Properties predicted by machine learning for known or invented materials (not calculations)

Q: What does ML-r²SCAN with HSE06 band edges give for W_As in AlAsTe (space group Pca21, No. 29) (remark: further charges may be stable)?
A: The (-1/0) level relative to the valence band maximum is 0.8 eV.

Q: What does ML-r²SCAN with HSE06 band edges give for H_i in palmierite-type strontium orthovanadate (remark: further charges may be stable)?
A: The (-1/0) level relative to the valence band maximum is 4.7 eV.

Q: What does ML-HSE06 give for I_O in ordered Sn0.75Ge0.25O (space group Pm, No. 6) (remark: further charges may be stable)?
A: The (-1/0) level relative to the valence band maximum is 1.5 eV.

Q: What does ML-HSE06 give for Sn_Bi in BaBiSbO6 (space group P-31c, No. 163) (remark: further charges may be stable)?
A: The (-1/0) level relative to the valence band maximum is 1.3 eV.

Q: What does ML-HSE06 give for V_Na in NaPt2Se3 (space group P-3m1, No. 164) (remark: further charges may be stable)?
A: The (-1/0) level relative to the valence band maximum is 0.1 eV.

Task: estimate the ML-DD-RSH-CAM result for N_S in BaZnSnS4 (space group Fdd2, No. 43) (remark: further charges may be stable).
Answer: (-1/0) level relative to the valence band maximum 1.8 eV

Task: estimate the ML-HSE06 result for Ni_Hf in ordered Hf0.25Zr0.75O2 (space group P1, No. 1) (remark: further charges may be stable).
Answer: (-1/0) level relative to the valence band maximum 1.0 eV

Task: estimate the ML-r²SCAN with HSE06 band edges result for C vacancy in BaC2O4 (space group P21/c) (remark: further charges may be stable).
Answer: (-1/0) level relative to the valence band maximum 3.2 eV

Task: estimate the ML-r²SCAN with HSE06 band edges result for C on O's site in Zn3Mo2O9 (space group P21/m) (remark: further charges may be stable).
Answer: (-1/0) level relative to the valence band maximum 2.9 eV

Q: What does ML-HSE06 give for Mg_Ga in B3GaAs4 (space group P-43m, No. 215) (remark: further charges may be stable)?
A: The (-1/0) level relative to the valence band maximum is 0.0 eV.

Task: estimate the ML-r²SCAN+rVV10 with HSE06 band edges result for S_Cl in scandium oxychloride (space group Pmmn, No. 59) (remark: further charges may be stable).
Answer: (-1/0) level relative to the valence band maximum 2.8 eV

Task: estimate the ML-r²SCAN with HSE06 band edges result for N_O in AlGeO3 (space group P-31m, No. 162) (remark: further charges may be stable).
Answer: (-1/0) level relative to the valence band maximum 2.5 eV

Q: What does ML-HSE06 give for Be on W's site in Zn2WO4 (space group C2/c) (remark: further charges may be stable)?
A: The (-1/0) level relative to the valence band maximum is 0.3 eV.

Q: What does ML-DD-RSH-CAM give for Si_Mo in MoSi2O7 (space group P4bm, No. 100) (remark: further charges may be stable)?
A: The (-1/0) level relative to the valence band maximum is 4.1 eV.

Q: What does ML-r²SCAN with HSE06 band edges give for Cl_O in K3(CO3)F (space group R-3c, No. 167) (remark: further charges may be stable)?
A: The (-1/0) level relative to the valence band maximum is 3.6 eV.

Task: estimate the ML-r²SCAN with HSE06 band edges result for O_S in FeSbS (space group P21/c, No. 14) (remark: further charges may be stable).
Answer: (-1/0) level relative to the valence band maximum 0.9 eV

Task: estimate the ML-DD-RSH-CAM result for As_S in silicon disulfide (space group P21/c, No. 14) (remark: further charges may be stable).
Answer: (-1/0) level relative to the valence band maximum 2.9 eV

Q: What does ML-r²SCAN+rVV10 with HSE06 band edges give for Sb on Te's site in AgAlTe2 (space group I-42d) (remark: further charges may be stable)?
A: The (-1/0) level relative to the valence band maximum is 0.7 eV.

Q: What does ML-r²SCAN+rVV10 with HSE06 band edges give for Si on P's site in CdSbP (space group C2) (remark: further charges may be stable)?
A: The (-1/0) level relative to the valence band maximum is 0.0 eV.

Task: estimate the ML-r²SCAN with HSE06 band edges result for Gd_Na in NaTlW2O8 (space group P2/c, No. 13) (remark: further charges may be stable; 4f levels left out).
Answer: (-1/0) level relative to the valence band maximum 3.7 eV

Task: estimate the ML-r²SCAN with HSE06 band edges result for Al_Ti in BTO (space group R-3c, No. 167) (remark: further charges may be stable).
Answer: (-1/0) level relative to the valence band maximum 0.5 eV

Task: estimate the ML-r²SCAN+rVV10 with HSE06 band edges result for Si on B's site in B5PS (space group P63mc) (remark: further charges may be stable).
Answer: (-1/0) level relative to the valence band maximum 2.5 eV

Task: estimate the ML-r²SCAN with HSE06 band edges result for V_Nb in scandium niobate (space group Cmcm, No. 63) (remark: further charges may be stable).
Answer: (-1/0) level relative to the valence band maximum 2.1 eV

Task: estimate the ML-HSE06 result for N_O in ordered Cd0.5Zn0.5O (space group Pna21, No. 33) (remark: further charges may be stable).
Answer: (-1/0) level relative to the valence band maximum 1.4 eV

Task: estimate the ML-HSE06 result for S_Mo in In3Mo2S7 (space group P-6, No. 174) (remark: further charges may be stable).
Answer: (-1/0) level relative to the valence band maximum 0.7 eV

Task: estimate the ML-HSE06 result for O_As in gallium(III) arsenide (space group P63mc, No. 186) (remark: further charges may be stable).
Answer: (-1/0) level relative to the valence band maximum 0.9 eV

Task: estimate the ML-HSE06 result for vanadium on the Be site in BeSiAs2 (space group I-42d, No. 122) (remark: further charges may be stable).
Answer: (-1/0) level relative to the valence band maximum 1.7 eV

Q: What does ML-HSE06 give for F_Se in arsenic selenide (space group P21/c, No. 14) (remark: further charges may be stable)?
A: The (-1/0) level relative to the valence band maximum is 1.4 eV.

Task: estimate the ML-r²SCAN with HSE06 band edges result for Y_i in Y2MoO5 (space group P4/m, No. 83) (remark: further charges may be stable).
Answer: (-1/0) level relative to the valence band maximum 2.0 eV

Task: estimate the ML-HSE06 result for Pb_Tl in ScTl6GaP8 (space group P-1, No. 2) (remark: further charges may be stable).
Answer: (-1/0) level relative to the valence band maximum 0.9 eV

Task: estimate the ML-DD-RSH-CAM result for V_Ag in CaAgScSe3 (space group P21/m, No. 11) (remark: further charges may be stable).
Answer: (-1/0) level relative to the valence band maximum 0.0 eV